Surrogate-model predictions

4H-carborundum, diffusion of C-site Mn via C vacancies, 1- charge state by ML-HSE → migration barrier 4.71 eV
alpha-aluminum(III) oxide (space group R-3c), Zn_Al–O_Al complex by surrogate HSE → binding energy (positive if they attract) (O_Al(-1) + Zn_Al(-1) → O_Al–Zn_Al(-2)) 0.12 eV
wurtzite GaN (space group P63mc), Li on Ga's site next to interstitial Cu by surrogate HSE → binding energy (positive if they attract) (between neutral defects) 5.53 eV
monoclinic HfO2 (space group P21/c), Sc on Hf's site next to interstitial Be by estimated HSE → binding energy (positive if they attract) (between neutral defects) 3.86 eV
wurtzite aluminium nitride (space group P63mc), vanadium interstitial defect neighboring Sn replacing Al by ML-predicted HSE → binding energy (positive if they attract) (Sn_Al(+1) + vanadium_i(+3) → Sn_Al–vanadium_i(+4)) -1.57 eV
α-quartz germanium(IV) oxide, diffusion of interstitial N, 3- charge state by surrogate r²SCAN → migration barrier 1.65 eV
2H-tungsten(IV) selenide, Cl_i–Zn_W complex by ML-HSE → binding energy (positive if they attract) (between neutral defects) 1.91 eV
diamond cubic Si (space group Fd-3m), Au on Si's site next to Be on Si's site by estimated HSE (remark: shallow levels aren't counted) → transition level above valence band (+1/0) 0.04 eV
low quartz (silicon(IV) oxide), Zr_Si–Fe_Si complex by ML-HSE (remark: shallow levels aren't counted) → transition level below conduction band (0/-1) 5.25 eV
m-zirconium(IV) oxide, H_i–P_Zr complex by estimated HSE (remark: shallow levels aren't counted) → transition level above valence band (+2/0) 3.25 eV
beta-Si3N4 (space group P63/m), Ta on Si's site next to interstitial H by estimated HSE → binding energy (positive if they attract) (Ta_Si(+1) + H_i(+1) → Ta_Si–H_i(+2)) -0.51 eV
diamond-cubic germanium, diffusion of Ge-site K via Ge vacancies, 1+ charge state by ML-r²SCAN → migration barrier 1.79 eV